ML estimates for known or invented materials (not simulated directly):

* Bi3YS4 (Cmmm): ML-DFT (r2SCAN) Young modulus 46 GPa